crystal & space group & theory & remark & result \\
\hline
Nb5B2IrC3 & P-3m1 & ML-r²SCAN & - & Im ε$_{inter}$ at ħω = 5 eV 11.9 \\
Ca6Zr7Ti(LaO3)14 & R-3 & ML-r²SCAN & - & crystal density 5.70 g cm⁻³ \\
orthorhombic MoVIr$_{2}$ & Ama2 & ML-r²SCAN & - & CIELAB lightness L* 83.4 \\
orthorhombic Er$_{2}$Zr$_{2}$Ti$_{2}$MoO$_{13}$ & Cmc2$_{1}$ & ML-r²SCAN+U & 4f levels left out & ∂E$_{g}$/∂p -7 meV/GPa \\
La3RhAu2Sn3 & P-62m & ML-r²SCAN & - & volume-normalised absorption cross-section of a small spherical particle in water over 700–1350 nm 4.49 μm²/μm³ \\
monoclinic Zr$_{5}$AsP$_{3}$ & Cm & ML-r²SCAN & - & ε$_{2}$ at 633 nm 17.4 \\
orthorhombic SrCaPt$_{2}$N$_{2}$ & Fmm2 & ML-r²SCAN & - & longitudinal wave velocity 4.28 km/s \\
Li(100) on top of HoHg(110) & - & ML-r²SCAN+rVV10 & - & ΔΦ (Li relative to HoHg) -0.75 eV \\
trigonal Ca$_{2}$CdZnO$_{2}$Se$_{2}$ & P3m1 & ML-r²SCAN & - & electron effective mass for density of states calculations 0.239 mₑ \\
orthorhombic HoOI & Pmmn & ML-r²SCAN+U+rVV10 & - & c-axis hole mass m$_{h}$,c 4.4 mₑ \\
orthorhombic silicon ditelluride & Ibam & ML-r²SCAN and r²SCAN+rVV10 & - & optical refractive index 2.73 \\
hexagonal boron oxide & P-62c & ML-r²SCAN & - & vibrational free energy at 600 K 66 meV/atom \\